Estimated by a model fitted to DFT

As on O's site next to N on O's site in m-HfO2 was studied in surrogate HSE06 (remark: shallow levels aren't counted), where its transition level for +4/+2 relative to the VBM equals 2.01 eV.